Estimates, from a fitted model

compound | ML-estimated ionization potential [electronvolts]
Ge0.95Se0.9S0.1: 5.41
Yb2VSe4: 5.05
C2Ca3Li4N6: 4.55
V6SbSe3S6: 5.46
LiSeTiN: 5.62
K2BaPt2C8N8: 7.45
Ge2SeO: 5.49
Bi2Te2InBrF4 (C2/c, no. 15): 6.20
SrMg2P2: 4.59